Rough figures, taken from calculations and perturbed at random

approximate r²SCAN run on zircon-type HfSiO4 (I4_1/amd), nitrogen hopping between interstitial positions, charge state +3 finished: Em (3D) = 3.07 eV
approximate HSE06 run on corundum (Al2O3), C_O–Si_Al pair (remark: some electrons of Si_Al(-3) may be the host's own) finished: pair binding energy for Fermi energy at the conduction band edge (positive if bound) = 0.5 eV
approximate HSE06 run on wurtzite GaN (P6_3mc), Ca_Ga–V_Ga pair (remark: the host may rearrange around Ca_Ga–v_Ga(0); Ca_Ga–v_Ga can rearrange into a lower defect) finished: pair binding energy for neutral pair from neutral constituents (positive if bound) = 2.38 eV
approximate HSE06 run on m-HfO2, Ca_Hf–Zr_Hf pair (remark: the host may rearrange around Ca_Hf–Zr_Hf(0); the host may rearrange around Ca_Hf(0)) finished: pair binding energy for neutral pair from neutral constituents (positive if bound) = -0.46 eV
approximate HSE06 run on molybdenite (MoS2) (P6_3/mmc), Cl_S–Nb_Mo pair finished: pair binding energy for Fermi energy at the valence band edge (positive if bound) = 0.86 eV
approximate HSE06 run on baddeleyite (ZrO2), Ba_Zr defect (remark: the host may rearrange around Ba_Zr(+2); the host may rearrange around Ba_Zr(+1); a lower state of Ba_Zr(+1) may be missing; a lower state of Ba_Zr(+2) may be missing) finished: double donor level (+2/+1) above Ev = 0.94 eV
approximate HSE06 run on zinc blende AlAs, C_As–Te_As pair finished: pair binding energy for neutral pair from neutral constituents (positive if bound) = 2.92 eV
approximate HSE06 run on 4H-SiC (P63mc), Sc on Si's site next to a vacancy of C finished: pair binding energy for Fermi energy at the valence band edge (positive if bound) = 2.21 eV
approximate HSE06 run on bixbyite In2O3 (Ia-3), Ca on In's site finished: acceptor level (0/-1) above Ev = 0.5 eV
approximate HSE06 run on ordered Hf0.5Zr0.5O2 (Pc), Al_Zr–Sr_Hf pair, modeled as an ordered alloy (remark: the host may rearrange around Al_Zr–Sr_Hf(-1)) finished: pair binding energy for (Al_Zr–Sr_Hf)^{-1} formed from Al_Zr^{-1} + Sr_Hf^{0} (positive if bound) = 1.74 eV
approximate HSE06 run on w-AlN, Ca_Al–Zn_Al pair finished: pair binding energy for neutral pair from neutral constituents (positive if bound) = 0.85 eV
approximate HSE06 run on anatase TiO2, H_i–H_i pair finished: pair binding energy for neutral pair from neutral constituents (positive if bound) = -0.24 eV
approximate HSE06 run on diamond cubic Si (Fd-3m), N on Si's site next to a vacancy of Si finished: pair binding energy for (N_Si–V_Si)^{+1} formed from N_Si^{+1} + V_Si^{0} (positive if bound) = 1.94 eV
approximate HSE06 run on rhombohedral LaAlO3 (R-3c), Ca on La's site next to N on O's site finished: pair binding energy for (Ca_La–N_O)^{+2} formed from Ca_La^{-1} + N_O^{+3} (positive if bound) = 1.1 eV
approximate HSE06 run on 2H-WSe2 (P63/mmc), O on Se's site next to Re on W's site (remark: the donor level of Re_W is probably too deep) finished: pair binding energy for (O_Se–Re_W)^{+1} formed from O_Se^{0} + Re_W^{+1} (positive if bound) = -0.52 eV
approximate HSE06 run on indium gallium zinc oxide (InGaZnO4) (P2/m), Hf_In–W_In pair, modeled as an ordered alloy (remark: Hf_In–W_In(+4) may not be converged; W_In(+3) may not be converged) finished: pair binding energy for Fermi energy at the valence band edge (positive if bound) = -0.43 eV
approximate HSE06 run on diamond-cubic Ge (Fd-3m), B on Ge's site next to Si on Ge's site finished: pair binding energy for neutral pair from neutral constituents (positive if bound) = 0.14 eV
approximate HSE06 run on Si2N2O (Cmc21), O on N's site (remark: some electrons of O_N(-3) may be the host's own) finished: transition level (-1/-3) above Ev = 6.12 eV
approximate HSE06 run on cubic Y2O3 (Ia-3), Hf on Y's site next to Zr on Y's site finished: pair binding energy for Fermi energy at the conduction band edge (positive if bound) = -0.14 eV
approximate HSE06 run on alpha-quartz SiO2 (P3_221), Mg_Si–Na_i pair (remark: the host may rearrange around Mg_Si–Na_i(-3); Mg_Si–Na_i(-3) may not be converged; at or just beyond a band edge in HSE06) finished: transition level (-1/-3) above Ev = 8.24 eV
approximate r²SCAN run on wurtzite ZnO (P6_3mc), vacancy-mediated sodium diffusion on the zinc sublattice, charge state -3 (remark: The guest and the vacancy have formal charges of one sign, so they may repel, and be kept together only by the definition) finished: 2D migration barrier in the (0 0 1) plane = 1.4 eV
approximate r²SCAN run on GeO2 (P42/mnm), Sr migration by the vacancy mechanism, rutile, on Ge's site, paired with a vacancy of Ge, charge -6 (remark: The guest and the vacancy have formal charges of one sign, so they may repel, and be kept together only by the definition) finished: Em along [1 1 0] = 2.4 eV
approximate HSE06 run on zinc blende GaAs (F-43m), Si_Ga–Si_Ga pair finished: pair binding energy for neutral pair from neutral constituents (positive if bound) = -0.13 eV
approximate HSE06 run on α-SnO, V_Sn–H_i pair finished: pair binding energy for Fermi energy at the valence band edge (positive if bound) = 1.65 eV
approximate r²SCAN run on WC-type TaN (P-6m2), vacancy-mediated magnesium diffusion on the tantalum sublattice finished: 2D migration barrier in the (0 0 1) plane = 3.61 eV
approximate HSE06 run on cubic InP (F-43m), P_In–P_In pair (remark: at or just beyond a band edge in HSE06) finished: triple donor level (+3/+2) above Ev = 0.32 eV
approximate HSE06 run on beta-Si3N4 (P6_3/m), C_Si–V_N pair (remark: C_Si–v_N can rearrange into a lower defect) finished: transition level (+3/+1) above Ev = 0.8 eV
approximate HSE06 run on monoclinic Ga2O3, Al_Ga–Be_Ga pair finished: pair binding energy for neutral pair from neutral constituents (positive if bound) = 0 eV
approximate r²SCAN run on hexagonal BN (P6_3/mmc), antimony hopping between interstitial positions, charge state -1 (remark: The lowest form's or the saddle's largest moves, in the smaller cell and then in HSE06, add up to over 0.8 Å, so HSE06's value is less sure) finished: 2D migration barrier in the (0 0 1) plane = 0.41 eV
approximate HSE06 run on O4 Si1 Zr1 (I4_1/amd), F_O–Y_Zr pair finished: pair binding energy for neutral pair from neutral constituents (positive if bound) = 6.15 eV
approximate HSE06 run on hexagonal La2O3 (P-3m1), Ge_La–V_O pair finished: pair binding energy for (Ge_La–V_O)^{-1} formed from Ge_La^{-1} + V_O^{0} (positive if bound) = 0.83 eV
approximate HSE06 run on LiTaO3 (R3c), Zr migration by the interstitial mechanism, rhombohedral, charge +4 (remark: The r2SCAN search in the smaller supercell gave a path whose top lies 0.2 eV above this path's highest saddle in that same cell; In r2SCAN the search met a form with two or more host atoms on other elements' sites, 1.7 eV under the path's top) finished: Em (3D) = 4.17 eV